Estimates for ideal, clean interfaces

estimated r2SCAN+rVV10 predicts that NbB$_{2}$ (10$\bar{1}$1) (P6/mmm) deposited on Hf$_{2}$N$_{2}$S (0001) (P$\bar{3}$m1) (remark: this method failed a lab check: work of separation) has a work of separation of 1.66 J m⁻².

estimated r2SCAN+rVV10 predicts that V$_{3}$S (110) (I$\bar{4}$2m) deposited on ThP (100) (Fm$\bar{3}$m) has a work of separation of 2.32 J m⁻².

estimated r2SCAN+rVV10 predicts that P63/mmc Pt2Si3(0001) on P-3m1 NiTe2(0001) has a work of separation of 1.62 J m⁻².

estimated r2SCAN+rVV10 predicts that Pmmn Cu3Sn(100) on Pnma PdSi(011) has a work of separation of 2.24 J m⁻².

estimated r2SCAN+rVV10 predicts that PaAs$_{2}$ (001) (P4/nmm) deposited on PtSb (10$\bar{1}$0) (P6$_{3}$/mmc) has a work of separation of 0.77 J m⁻².

estimated r2SCAN+rVV10 gives Co$_{2}$MnSi (110) (Fm$\bar{3}$m) deposited on Zr$_{3}$Te (110) (I$\bar{4}$) a work of separation of 3.85 J m⁻².

estimated r2SCAN+rVV10 gives LaGa$_{2}$ (10$\bar{1}$2) (P6/mmm) deposited on Ca$_{2}$AsI (10$\bar{1}$4) (R$\bar{3}$m) (remark: this method failed a lab check: work of separation) a work of separation of 0.97 J m⁻².

estimated r2SCAN+rVV10 predicts that I41md NbAs(103) on Fm-3m Co2FeSi(110) has a work of separation of 2.84 J m⁻².

estimated r2SCAN+rVV10 predicts that RbLuSe$_{2}$ (11$\bar{2}$0) (R$\bar{3}$m) deposited on SrSi$_{6}$N$_{8}$ (010) (Imm2) has a work of separation of 0.8 J m⁻².

estimated r2SCAN+rVV10 gives ThNi$_{2}$ (10$\bar{1}$0) (P6/mmm) deposited on ZnS (110) (F$\bar{4}$3m) (remark: this method failed a lab check: work of separation) a work of separation of 1.86 J m⁻².

estimated r2SCAN+rVV10 predicts that WC (10$\bar{1}$1) (P$\bar{6}$m2) deposited on Pt$_{3}$Si (10$\bar{1}$) (C2/m) has a work of separation of 4.38 J m⁻².

estimated r2SCAN+rVV10 predicts that ThTe (111) (Pm$\bar{3}$m) deposited on CuGaS$_{2}$ (103) (I$\bar{4}$2d) (remark: this method failed a lab check: work of separation) has a work of separation of 2.76 J m⁻².

estimated r2SCAN+rVV10 gives InBi (001) (P4/nmm) deposited on NaHF$_{2}$ (01$\bar{1}$2) (R$\bar{3}$m) (remark: this method failed a lab check: work of separation) a work of separation of 0.21 J m⁻².

estimated r2SCAN+rVV10 gives NdZn (110) (Pm$\bar{3}$m) deposited on Pd$_{4}$Se (100) (P$\bar{4}$2$_{1}$c) a work of separation of 3.63 J m⁻².

estimated r2SCAN+rVV10 predicts that P63mc Ru7B3(0001) on Pm-3m MgPd(111) has a work of separation of 3.3 J m⁻².

estimated r2SCAN+rVV10 predicts that Fm-3m Ir(111) on Pm-3m Fe4N(111) has a work of separation of 6.39 J m⁻².

estimated r2SCAN+rVV10 gives CaF$_{2}$ (110) (Fm$\bar{3}$m) deposited on RbIO$_{3}$ (11$\bar{2}$0) (R3m) a work of separation of 0.49 J m⁻².

estimated r2SCAN+rVV10 predicts that Au (111) (Fm$\bar{3}$m) deposited on ZrB$_{12}$ (110) (Fm$\bar{3}$m) has a work of separation of 2.73 J m⁻².

estimated r2SCAN+rVV10 gives R-3m Bi(01-12) on P-3m1 HfSe2(0001) (remark: this method failed a lab check: work of separation) a work of separation of 0.3 J m⁻².

estimated r2SCAN+rVV10 predicts that a body-centered cubic K(100)/orthorhombic Ag₂BaSnSe₄(001) stack (remark: this method failed a lab check: work of separation) has a work of separation of 1.31 J m⁻².

estimated r2SCAN+rVV10 predicts that Pm-3m CsHgF3(100) on R-3 ScCl3(0001) has a work of separation of 0.27 J m⁻².

estimated r2SCAN+rVV10 gives Tb (10$\bar{1}$1) (P6$_{3}$/mmc) deposited on MgCl$_{2}$ (0001) (P$\bar{3}$m1) (remark: this method failed a lab check: work of separation) a work of separation of 0.46 J m⁻².

estimated r2SCAN+rVV10 gives R-3m Sb2Te2Se(0001) on I4122 CdAs2(100) a work of separation of 0.4 J m⁻².

estimated r2SCAN+rVV10 predicts that CaSnO$_{3}$ (001) (Pnma) deposited on Si$_{3}$N$_{4}$ (10$\bar{1}$0) (P31c) has a work of separation of 3.03 J m⁻².

estimated r2SCAN+rVV10 gives Ni (001) bonded to rhombohedral trifluoride-structured AlF$_{3}$ (11$\bar{2}$0) (remark: this method failed a lab check: a work of adhesion's change between two substrates) a work of separation of 0.4 J m⁻².

estimated r2SCAN+rVV10 gives Pt (111) bonded to TaN (110) (rock salt type) (remark: this method has passed no lab check, and failed one on pairs that react) a work of separation of 4.7 J m⁻².

estimated r2SCAN+rVV10 predicts that LaRh (010) (Cmcm) deposited on InP (100) (F$\bar{4}$3m) (remark: this method failed a lab check: work of separation) has a work of separation of 2.83 J m⁻².

estimated r2SCAN+rVV10 predicts that PdGa (100) (P2$_{1}$3) deposited on GaGeTe (0001) (R$\bar{3}$m) (remark: this method failed a lab check: work of separation) has a work of separation of 0.59 J m⁻².

estimated r2SCAN+rVV10 gives LaZn (110) (Pm$\bar{3}$m) deposited on W (100) (Im$\bar{3}$m) a work of separation of 3.88 J m⁻².

estimated r2SCAN+rVV10 predicts that NdTe (100) (Fm$\bar{3}$m) deposited on ScB$_{12}$ (111) (Fm$\bar{3}$m) has a work of separation of 2.33 J m⁻².

estimated r2SCAN+rVV10 gives LaZn (111) (Pm$\bar{3}$m) deposited on Al$_{4}$CO$_{4}$ (110) (Cmc2$_{1}$) (remark: this method failed a lab check: work of separation) a work of separation of 1.87 J m⁻².

estimated r2SCAN+rVV10 predicts that CoGa (111) (Pm$\bar{3}$m) deposited on InI (010) (Cmcm) (remark: this method failed a lab check: work of separation) has a work of separation of 1.6 J m⁻².